ML estimates for possibly hypothetical materials (not first-principles results):

ML-r²SCAN+rVV10 with HSE06 band edges run on RuO2(100) [P42/mnm]/MoSe2(0001) [P63/mmc] contact (remark: this method failed a lab check) finished: n-SBH = 1.2 eV
ML-r2SCAN meta-GGA run on In9SbAs2 (#194) finished: predicted band-gap energy = 0.0 eV
ML-r²SCAN+rVV10 run on glassy Zn0.47Mg0.28Al0.15Sn0.1O1.175 (remark: a learned potential made the glass) finished: mass density ρ_m = 4.7 g cm⁻³
ML-HSE06 hybrid DFT run on cubic antiperovskite Ca3SiO, O antisite on the Si site (remark: further charges may be stable) finished: (1+/0) donor level above the valence band = 0.3 eV
ML-r²SCAN+rVV10 with HSE06 band edges run on BaO(100) [Fm-3m]/BN(110) [F-43m] heterointerface finished: valence band offset of the film with respect to the substrate = 2.0 eV
ML-r²SCAN with HSE06 band edges run on film of PtZn on ZnO(10-10) (remark: this method failed a lab check) finished: n-SBH = 0.1 eV
ML-r2SCAN meta-GGA run on LaMgGa2 intermetallic (#62) finished: ω_p = 2.6 eV
ML-r2SCAN meta-GGA run on GeBrF (#156) finished: formation enthalpy = -1.3 eV atom⁻¹
ML-r2SCAN meta-GGA run on yttrium cobalt boride (Y3Co11B4) (#191) finished: predicted band-gap energy = 0.0 eV
ML-r²SCAN+rVV10 run on P4/mmm MnPt(101) on Pnma IrSi(011) (remark: this method failed a lab check) finished: ideal work of separation = 3.2 J m⁻²
ML-HSE06 hybrid DFT run on Rb7NaFe2Co2I8Br10 (I4/mcm) finished: predicted band-gap energy = 2.6 eV
ML-r2SCAN meta-GGA run on amorphous Cu oxynitride with 11% N (remark: a learned potential made the glass) finished: dielectric constant κ (static) = 14
ML-HSE06 hybrid DFT run on LiAgGe2Te3 (#8) finished: static k value = 79
ML-r²SCAN+rVV10 run on barium lead selenide (BaPb15Se16) (#229), at 300 K finished: lattice thermal conductivity κ_pure of isotopically pure material = 1.0 W m-1 K-1
ML-r2SCAN meta-GGA run on NiSn(BO3)2 (#148), neutral missing Sn atom, Sn-rich finished: formation energy = 11.5 eV
ML-HSE06 hybrid DFT run on glassy Ga0.06Ge0.15Te0.79 (remark: a learned potential made the glass) finished: predicted band gap E_g excluding band-tail states = 1.2 eV
ML-r2SCAN meta-GGA run on amorphous Al77Sc17Si6 oxide (remark: a learned potential made the glass) finished: predicted energy gap including band tails = 4.2 eV
ML-r2SCAN meta-GGA run on Ba4IrAg3 intermetallic (#6), (001) facet finished: work function = 2.1 eV
ML-r²SCAN+rVV10 run on cesium manganese niobium oxide (Cs2MnNb2O7) (#113), (001) facet finished: VBM depth below vacuum = 2.5 eV
ML-r²SCAN+rVV10 run on AgInP2Se6 (#163) (remark: without LO-TO splitting) finished: ω_max(Γ) = 459 cm⁻¹
ML-r²SCAN+rVV10 with HSE06 band edges run on FePd(001) [P4/mmm]/SrNb6O16(010) [Amm2] contact (remark: this method failed a lab check) finished: n-SBH = 0.1 eV
ML-r²SCAN with HSE06 band edges run on Sc12Cu2Pt3Se14 (Cm), Sc on Cu's site (remark: further charges may be stable) finished: (0/1-) acceptor level above the valence band = 1.1 eV
ML-r2SCAN meta-GGA run on crystalline W3Ru gate on SiO2 (remark: a learned potential made the glass; this method failed a lab check) finished: gate electrode EWF = 4.4 eV
ML-HSE06 hybrid DFT run on Na4Mg4Sb3P (C2/m) finished: predicted band-gap energy = 1.6 eV